Estimated by a model fitted to DFT

crystal  symmetry  case  method  remark  result
GaAs (gallium arsenide)  -  defect pair of a gallium vacancy defect and gallium-site strontium  estimated DFT-HSE06  shallow levels aren't counted  transition level above valence band (0/-1) 0.51 eV
AlN (aluminum nitride)  -  defect pair of aluminum-site manganese and aluminum-site carbon  ML-DFT-HSE06  shallow levels aren't counted  transition level above valence band (-1/-2) 4.51 eV
polar orthorhombic hafnia  Pca21, #29  defect pair of the oxygen self-interstitial and hafnium-site lithium  estimated DFT-HSE06  shallow levels aren't counted  transition level above valence band (+1/0) 1.2 eV
monoclinic gallium(III) oxide  -  defect pair of interstitial nickel and oxygen-site tellurium  ML-estimated DFT-HSE06  shallow levels aren't counted  transition level above valence band (+6/+4) 0.37 eV
GaP (gallium phosphide)  -  defect pair of a gallium vacancy defect and gallium-site germanium  ML-DFT-HSE06  shallow levels aren't counted  transition level above valence band (-1/-2) 0.83 eV
rutile germania  -  defect pair of interstitial chromium and germanium-site calcium  surrogate DFT-HSE06  shallow levels aren't counted  transition level above valence band (+1/0) 2.23 eV
monoclinic zirconium dioxide  -  defect pair of interstitial iron and zirconium-site indium  surrogate DFT-HSE06  shallow levels aren't counted  transition level above valence band (+3/+2) 0.2 eV
2H-tungsten diselenide  -  defect pair of tungsten-site zinc and selenium-site oxygen  ML-predicted DFT-HSE06  shallow levels aren't counted  transition level above valence band (0/-1) 0.37 eV
4H-silicon carbide  -  defect pair of interstitial hydrogen and interstitial cobalt  ML-estimated DFT-HSE06  shallow levels aren't counted  transition level above valence band (0/-1) 3.09 eV
Cu2O (copper(I) oxide)  Pn-3m, #224  defect pair of interstitial lithium and copper-site sodium  ML-predicted DFT-HSE06  shallow levels aren't counted  transition level above valence band (+1/0) 1.94 eV
cubic indium(III) oxide  -  defect pair of oxygen-site nitrogen and indium-site iron  ML-predicted DFT-HSE06  shallow levels aren't counted  transition level above valence band (0/-1) 2.25 eV
rhombohedral LaAlO3  R-3c  Be on La's site next to Nb on La's site  surrogate DFT-HSE06  shallow levels aren't counted  transition level above valence band (+1/0) 3.32 eV
HfZrO4 (HZO)  Pc, #7  defect pair of zirconium-site zinc and zirconium-site calcium, atomically ordered alloy  surrogate DFT-HSE06  shallow levels aren't counted  transition level above valence band (+1/0) 0.52 eV
h-boron nitride  P63/mmc, #194  defect pair of a nitrogen vacancy defect and boron-site barium  ML-estimated DFT-HSE06  shallow levels aren't counted  transition level above valence band (+1/0) 1.47 eV
InGaZnO4 (IGZO)  P2/m, #10  defect pair of gallium-site tin and gallium-site calcium, atomically ordered alloy  estimated DFT-HSE06  shallow levels aren't counted  transition level above valence band (+1/0) 0.24 eV
Si (silicon)  -  defect pair of a platinum substitutional and an oxygen substitutional  ML-DFT-HSE06  shallow levels aren't counted  transition level above valence band (0/-1) 0.87 eV
alpha-quartz silica  P3221, #154  defect pair of interstitial copper and silicon-site arsenic  ML-estimated DFT-HSE06  shallow levels aren't counted  transition level above valence band (+1/0) 3.1 eV
GaN (gallium nitride)  -  defect pair of the gallium self-interstitial and interstitial beryllium  ML-estimated DFT-HSE06  shallow levels aren't counted  transition level above valence band (+5/+3) 1.27 eV
MgO (magnesium oxide)  -  defect pair of interstitial sodium and oxygen-site fluorine  surrogate DFT-HSE06  shallow levels aren't counted  transition level above valence band (+2/0) 6.13 eV
CaF2 (calcium fluoride)  Fm-3m, #225  defect pair of interstitial vanadium and fluorine-site oxygen  ML-DFT-HSE06  shallow levels aren't counted  transition level above valence band (+1/0) 6.26 eV
sapphire (aluminum oxide)  -  defect pair of the oxygen self-interstitial and an aluminum vacancy defect  ML-estimated DFT-HSE06  shallow levels aren't counted  transition level above valence band (-3/-5) 5.18 eV
2H-molybdenum disulphide  -  defect pair of interstitial potassium and antisite sulfur on the molybdenum sublattice  ML-estimated DFT-HSE06  shallow levels aren't counted  transition level above valence band (0/-1) 0.85 eV
beta-silicon nitride  -  defect pair of interstitial oxygen and silicon-site zirconium  estimated DFT-HSE06  shallow levels aren't counted  transition level above valence band (0/-2) 2.33 eV
ZnSe (zinc selenide)  -  defect pair of zinc-site rhenium and zinc-site copper  ML-predicted DFT-HSE06  shallow levels aren't counted  transition level above valence band (+2/+1) 0.13 eV
diamond (carbon)  -  defect pair of interstitial nickel and an arsenic substitutional  surrogate DFT-HSE06  shallow levels aren't counted  transition level above valence band (0/-1) 4.64 eV
hafnon (hafnium silicate)  -  defect pair of interstitial beryllium and silicon-site germanium  surrogate DFT-HSE06  shallow levels aren't counted  transition level above valence band (0/-2) 6.13 eV
rutile SnO2  P42/mnm  Ge on Sn's site next to N on O's site  ML-estimated DFT-HSE06  shallow levels aren't counted  transition level above valence band (0/-1) 2.61 eV
ZnO (zinc oxide)  -  defect pair of interstitial nitrogen and zinc-site arsenic  ML-DFT-HSE06  shallow levels aren't counted  transition level above valence band (+2/+1) 1.67 eV
InP (indium phosphide)  -  defect pair of interstitial nickel and phosphorus-site gallium  estimated DFT-HSE06  shallow levels aren't counted  transition level above valence band (-1/-2) 1.28 eV
A-lanthana  -  defect pair of lanthanum-site niobium and oxygen-site carbon  surrogate DFT-HSE06  shallow levels aren't counted  transition level above valence band (+2/+1) 2.98 eV
zinc-blende SiGe  -  defect pair of a silicon vacancy defect and germanium-site rhenium, atomically ordered alloy  surrogate DFT-HSE06  shallow levels aren't counted  transition level above valence band (0/-1) 0.73 eV
cubic yttria  Ia-3, #206  defect pair of interstitial hydrogen and yttrium-site tin  surrogate DFT-HSE06  shallow levels aren't counted  transition level above valence band (0/-2) 4.38 eV